# Learned estimates of DFT results for known or invented materials (not simulated directly)

With ML-hybrid DFT (HSE06), we obtain for the (001) surface plane of GaMgO4Sc [#91] (from the bulk band edges) a VBM depth below vacuum of 7.18 eV.
Calculations on the (201) surface of Gd(OH)2Cl [P21/m] (from the bulk band edges) with ML-DFT (r2SCAN) yield a VBM depth below vacuum of 7.13 eV.
With ML-hybrid DFT (HSE06), we obtain for the (10-12) surface of BaSn3O4 [P-62c] (from the bulk band edges) a VBM depth below vacuum of 4.93 eV.
With ML-DFT (r2SCAN), we obtain for the (100) surface plane of C22H32N6O6 [#2] (from the bulk band edges) a VBM depth below vacuum of 5.48 eV.
With ML-r2SCAN+rVV10, we obtain for the (111) surface plane of AgCs2NbS4 [#70] (from the bulk band edges) a VBM depth below vacuum of 4.46 eV.
With ML-hybrid DFT (HSE06), we obtain for the (001) surface plane of Cs2MgNp2S6 [#12] (from the bulk band edges) a VBM depth below vacuum of 2.82 eV.
Calculations on the (101) surface plane of H2O [#62] (from the bulk band edges) with ML-hybrid DFT (HSE06) yield a VBM depth below vacuum of 8.19 eV.
Calculations on the (001) surface plane of Cu3Ra2S6V [#15] (from the bulk band edges) with ML-hybrid DFT (HSE06) yield a VBM depth below vacuum of 4.74 eV.
With ML-r2SCAN+U, we obtain for the (100) surface plane of Cr2O6Zn [#12] (from the bulk band edges) a VBM depth below vacuum of 6.98 eV.
Calculations on the (110) surface plane of zinc molybdenum oxide [#12] (from the bulk band edges) with ML-hybrid DFT (HSE06) yield a VBM depth below vacuum of 8.08 eV.
Calculations on the (0001) surface of As2Te3 [R-3m] (from the bulk band edges) with ML-r2SCAN+rVV10 yield a VBM depth below vacuum of 4.77 eV.
With ML-hybrid DFT (HSE06), we obtain for the (0001) surface plane of Ba6Mn5O15 [#155] (from the bulk band edges) a VBM depth below vacuum of 4.06 eV.
Calculations on the (201) surface plane of CuC6O4N6H4 [#12] (from the bulk band edges) with ML-hybrid DFT (HSE06) yield a VBM depth below vacuum of 7.84 eV.
Calculations on the (001) surface of CaLa2Mg3Ta2O12 [C2/m] (from the bulk band edges) with ML-hybrid DFT (HSE06) yield a VBM depth below vacuum of 6.08 eV.
Calculations on the (221) surface of CrHP2O7·7H2O [P-1] (from the bulk band edges) with ML-hybrid DFT (HSE06) yield a VBM depth below vacuum of 7.89 eV.
Calculations on the (110) surface plane of As2CrO7Pb [#14] (from the bulk band edges) with ML-hybrid DFT (HSE06) yield a VBM depth below vacuum of 6.28 eV.
Calculations on the (101) surface of CaH2 [Pnma] (from the bulk band edges) with ML-hybrid DFT (HSE06) yield a VBM depth below vacuum of 5.40 eV.
With ML-hybrid DFT (HSE06), we obtain for the (100) surface plane of ordered ZnSnSb1.5P0.5 [#5] (from the bulk band edges) a VBM depth below vacuum of 4.81 eV.
With ML-hybrid DFT (HSE06), we obtain for the (311) surface plane of HgNa2S4Si [#7] (from the bulk band edges) a VBM depth below vacuum of 6.36 eV.
With ML-r2SCAN+U, we obtain for the (114) surface plane of F6FeFrMg [#74] (from the bulk band edges) a VBM depth below vacuum of 8.08 eV.
With ML-DFT (r2SCAN), we obtain for the (11-20) surface of B7C6N7 [R3m] (from the bulk band edges) a VBM depth below vacuum of 5.68 eV.
Calculations on the (011) surface plane of AlInO3 [#44] (from the bulk band edges) with ML-DFT (r2SCAN) yield a VBM depth below vacuum of 6.78 eV.
Calculations on the (11-1) surface plane of O8RuW2 [#15] (from the bulk band edges) with ML-hybrid DFT (HSE06) yield a VBM depth below vacuum of 8.33 eV.
Calculations on the (010) surface plane of Al2Ca5O14Si3 [#15] (from the bulk band edges) with ML-hybrid DFT (HSE06) yield a VBM depth below vacuum of 6.51 eV.